Surrogate-model predictions

crystal & theory & remark & result \\
\hline
cubic PdCu3 (111)/trigonal MgAl2C2 (0001) & ML-r2SCAN+rVV10 & this method failed a lab check: work of separation & ideal work of separation (W_sep) 2.2 J/m^2 \\
tetragonal WSi2 (001)/tetragonal BaO2 (001) & ML-r2SCAN+rVV10 & this method failed a lab check: work of separation & ideal work of separation (W_sep) 2.1 J/m^2 \\
fcc Ag (111)/cubic ScPd3 (100) & ML-r2SCAN+rVV10 & - & ideal work of separation (W_sep) 2.8 J/m^2 \\
rock-salt NdS (100)/cubic Laves phase PrPt2 (100) & ML-r2SCAN+rVV10 & - & ideal work of separation (W_sep) 1.9 J/m^2 \\
P63/mmc Nb4AlC3(0001) on P4/nmm LaOF(100) & ML-r2SCAN+rVV10 & this method failed a lab check: work of separation & ideal work of separation (W_sep) 1 J/m^2 \\
cubic Laves phase PrPt2 (100)/hexagonal Pd2Ge (10-10) & ML-r2SCAN+rVV10 & - & ideal work of separation (W_sep) 3.2 J/m^2 \\
Fe (110)/TiC (110) stack & ML-r2SCAN+rVV10 & this method has passed no lab check, and failed one on pairs that react & separation work 4.7 J/m^2 \\
delafossite PtCoO2 (0001)/hexagonal InN (0001)A & ML-r2SCAN+rVV10 & this method failed a lab check: work of separation & ideal work of separation (W_sep) 3.9 J/m^2 \\
tetragonal TiAl (110)/defect chalcopyrite ZnIn2Se4 (001) & ML-r2SCAN+rVV10 & this method failed a lab check: work of separation & ideal work of separation (W_sep) 2 J/m^2 \\
B2 ErMg (111)/bcc Mo (111) & ML-r2SCAN+rVV10 & - & ideal work of separation (W_sep) 3.6 J/m^2 \\
tetragonal Nb3B2 (110)/cubic ScPt3 (110) & ML-r2SCAN+rVV10 & - & ideal work of separation (W_sep) 5.1 J/m^2 \\
antiperovskite Ti3InN (100)/cubic Ir3Ge7 (100) & ML-r2SCAN+rVV10 & - & ideal work of separation (W_sep) 3.2 J/m^2 \\
cubic CoSi2 (110)/orthorhombic Nb2B3 (010) & ML-r2SCAN+rVV10 & - & ideal work of separation (W_sep) 4.1 J/m^2 \\
Cmc21 Bi2GeO5(100) on Fd-3m MgIn2S4(100) & ML-r2SCAN+rVV10 & - & ideal work of separation (W_sep) 1.1 J/m^2 \\
perovskite GdGaO3 (100)/cubic Ho2O3 (110) & ML-r2SCAN+rVV10 & - & ideal work of separation (W_sep) 2 J/m^2 \\
P-3m1 Sc2C(0001) on P63/mmc NiAs(10-10) & ML-r2SCAN+rVV10 & - & ideal work of separation (W_sep) 3.2 J/m^2 \\